Output of a DFT surrogate (not calculations).

ML-r2SCAN with HSE06 band edges run on ZrNi3 deposited on Ge(100) (remark: this method failed a lab check) finished: Schottky barrier height for electrons = 0.43 eV